Estimates, from a fitted model

Columns: ML-estimated elastic stiffness constant C12 [GPa]; ML-estimated highest optical phonon frequency [cm⁻¹]; ML-estimated shear modulus [GPa]; ML-estimated melting point [K]
Co3Au is 151 244 64 1500
Rb2Mn3I2O11 is 28.9 813 23.0 1100
NiAuRu is 179 235 67 1400
Ba0.37Nb0.63PbO3 is 52 815 35.7 1400
tetragonal As2Mg3O8 (#88) is 65 937 47.7 1600
Te0.99Se0.01 is 8.3 149 16.4 700
SrKIBr2Cl2 is 8.7 246 6.7 690
Ir0.7Co0.3O2 is 216 766 85 1600
Ba3Fe2Si3O12 is 69 1024 43.0 1700
Ni3Bi is 117 234 46.7 1200
Ta16MoW6V is 175 260 85 2700
PbMg0.55Nb0.45O3 is 81 777 60 1600
Ho0.2Er0.8 is 28.6 131 27.7 1600
BaC18Cl20 is 7.1 1368 4.77 530
Na7Sb13 is 17.9 190 10.6 720
Ti0.85V0.15B2 is 74 900 245 3100